Estimated by a model fitted to DFT

RuP2 (010) deposited on tetragonal GeO2 (101) / surrogate r²SCAN+rVV10 / work per unit area to separate the interface into two free surfaces: 2 J m⁻²
HfRu (111) deposited on Ir (111) / surrogate r²SCAN+rVV10 / work per unit area to separate the interface into two free surfaces: 4.9 J m⁻²
PdHg (111) deposited on InOF (101) / surrogate r²SCAN+rVV10 (remark: this method failed a lab check: work of separation) / work per unit area to separate the interface into two free surfaces: 0.9 J m⁻²
Al (100) deposited on AcH2 (111) / surrogate r²SCAN+rVV10 / work per unit area to separate the interface into two free surfaces: 1.4 J m⁻²
Hf3Ge (100) deposited on LuS (100) / surrogate r²SCAN+rVV10 / work per unit area to separate the interface into two free surfaces: 2.4 J m⁻²
HgIn (01-12) deposited on TaSb2 (20-1) / surrogate r²SCAN+rVV10 / work per unit area to separate the interface into two free surfaces: 1.2 J m⁻²
GaAs (100) deposited on Si (100) / surrogate r²SCAN+rVV10 / work per unit area to separate the interface into two free surfaces: 2.3 J m⁻²
Ta (110)–α-MoB-structured MoB (112) interface / surrogate r²SCAN+rVV10 (remark: this method has passed no lab check, and failed one on pairs that react) / reversible work per unit area to separate the interface into two free surfaces: 5.1 J m⁻²
YAg (100) deposited on NbSe2 (0001) / surrogate r²SCAN+rVV10 / work per unit area to separate the interface into two free surfaces: 3 J m⁻²
F-43m AlAs(110) on I-42d ZnSnP2(101) / surrogate r²SCAN+rVV10 / work per unit area to separate the interface into two free surfaces: 1.1 J m⁻²
Y (0001)–aluminium diboride-structured YB2 (10−11) interface / surrogate r²SCAN+rVV10 (remark: this method has passed no lab check, and failed one on pairs that react) / reversible work per unit area to separate the interface into two free surfaces: 2.6 J m⁻²
TaSi2 (10-10) deposited on Ca4Sb2O (001) / surrogate r²SCAN+rVV10 (remark: this method failed a lab check: work of separation) / work per unit area to separate the interface into two free surfaces: 1.5 J m⁻²
Tm (10-10) deposited on VTc (100) / surrogate r²SCAN+rVV10 / work per unit area to separate the interface into two free surfaces: 3.9 J m⁻²
P63/m Nb3S4(11-20) on Pnnm RuSb2(010) / surrogate r²SCAN+rVV10 (remark: this method failed a lab check: work of separation) / work per unit area to separate the interface into two free surfaces: 0.9 J m⁻²
Rh (001)–C (111) (diamond type) interface / surrogate r²SCAN+rVV10 (remark: this method failed its lab check) / reversible work per unit area to separate the interface into two free surfaces: 2.9 J m⁻²
Fm-3m Ag(100) on Fm-3m Li2S(111) / surrogate r²SCAN+rVV10 (remark: this method failed a lab check: work of separation) / work per unit area to separate the interface into two free surfaces: 0.5 J m⁻²